Learned estimates of DFT results for possibly hypothetical materials

According to ML-r²SCAN with HSE06 band edges, Al vacancy in BaAl6N8 (Imm2) (in the growth that favours it most) (remark: further charges may be stable) has a formation energy with Fermi level in mid gap of 5.5 eV.